Q: What does an ML model of the study of adsorption in HSE06 (starting from r²SCAN+rVV10's structures) give for the (01-15) surface of Fe2Co2Si in R-3m?
A: The adsorption energy of CO by HSE06 is -1.8 eV.

Task: estimate the ML model of the study of adsorption in HSE06 (starting from r²SCAN's structures) result for the (010) facet of monoclinic CaMg3NiO5 in C2/m.
Answer: adsorption energy of F by HSE06 0.8 eV

Task: estimate the ML-RPBE result for the (10-10) facet of trigonal Hf2Hg3N in P-3m1.
Answer: adsorption energy of CH3 by RPBE 0.5 eV

Q: What does an ML model of the study of adsorption in HSE06 (starting from r²SCAN's structures) give for the (101) facet of tetragonal Ir2NiGa in I4/mcm?
A: The adsorption energy of CO by HSE06 is -2.4 eV.

Task: estimate the ML-RPBE result for the (010) facet of orthorhombic La6Ga2Bi in Immm.
Answer: adsorption energy of N by RPBE -2.4 eV

Q: What does ML-r²SCAN give for the (31-1) facet of monoclinic P2V2N3 in C2/m?
A: The adsorption energy of S by r2SCAN is -1.0 eV.

Task: estimate the ML-r²SCAN result for the (0001) facet of hexagonal Mg4RuIrSn2 in P-6m2.
Answer: adsorption energy of H by r2SCAN -0.5 eV

Task: estimate the ML model of the study of adsorption in HSE06 (starting from r²SCAN's structures) result for the (112) facet of tetragonal Gd9Ta10Si5 in I4/mcm.
Answer: adsorption energy of CO by HSE06 -3.2 eV

Q: What does ML-r²SCAN give for the (130) facet of orthorhombic Sc5Pd2Al3 in Cmcm?
A: The adsorption energy of S by r2SCAN is -3.7 eV.

Q: What does an ML model of the study of adsorption in HSE06 (starting from r²SCAN's structures) give for the (01-12) facet of rhombohedral La2ON in R-3m?
A: The adsorption energy of H by HSE06 is -0.7 eV.

Q: What does ML-RPBE give for the (10-14) surface of Hg4GePBrCl in R-3m?
A: The adsorption energy of H by RPBE is 0.0 eV.

Q: What does ML-RPBE give for the (100) facet of cubic Y3InB in Pm-3m?
A: The adsorption energy of H by RPBE is -0.9 eV.